Formula & Functional & Remark & Volumetric mass density [g/cm^3] \\
\hline
glassy In₂O₃–SnO₂–WO₃–ZnO (37 mol% In₂O₃, 24.7 mol% SnO₂, 20.5 mol% WO₃, 17.8 mol% ZnO) & ML-r2SCAN+rVV10 & a learned potential made the glass & 6.8 \\